SnBi2TePt3O10 (space group Pm)
functional: ML-HSE06
predicted energy gap: 1.5 eV

Y16Hf15GeO56 (space group R-3m)
functional: ML-HSE06
predicted energy gap: 4.8 eV

orthorhombic BaMnSe2 (space group Pnma)
functional: ML-HSE06
predicted energy gap: 2.6 eV

orthorhombic CsLa2I7 (space group Cmmm)
functional: ML-HSE06
predicted energy gap: 3.1 eV

rhombohedral La6NiS7F3 (space group R3m)
functional: ML-HSE06
predicted energy gap: 1.1 eV

monoclinic Ba4ThAg2HgSe7 (space group Cm)
functional: ML-HSE06
predicted energy gap: 1.8 eV

CsKY2Cu6S7 (space group R-3m)
functional: ML-HSE06
predicted energy gap: 2.3 eV

monoclinic TaMn8Co4O22 (space group C2/m)
functional: ML-HSE06
predicted energy gap: 1.7 eV

monoclinic SrScAl3S7 (space group P21)
functional: ML-HSE06
predicted energy gap: 3.6 eV

Be6Hg6Te9P2 (space group Pc)
functional: ML-HSE06
predicted energy gap: 1.6 eV

triclinic In2SiSeS2 (space group P-1)
functional: ML-HSE06
predicted energy gap: 1.6 eV

cubic Cs2KGdBr6 (space group Fm-3m)
functional: ML-HSE06
predicted energy gap: 5.5 eV